Surrogate-model predictions (not simulated directly)

crystal, symmetry, case, functional, heat capacity weighted anharmonic linewidth percent of frequency
Rb3Na9Mn2Te8, P6_3mc, at 300 K, ML-r²SCAN+rVV10, 4.32
Mg5ZrTi4O15, Pc, at 300 K, ML-r²SCAN, 3.04
Ca2V2S7, P-1, at 300 K, ML-r²SCAN, 3.49
Cd3As2O6, Pbam, at 300 K, ML-r²SCAN, 4.69
TiHf9O20, C2/m, at 300 K, ML-r²SCAN, 2.25
Cs2P2S6, Immm, at 300 K, ML-r²SCAN+rVV10, 4.35
EuLu3Nb4O16, R-3m, at 300 K, ML-r²SCAN, 3.55
Rb4ZrSe4, P42/nmc, at 300 K, ML-r²SCAN+rVV10, 5.22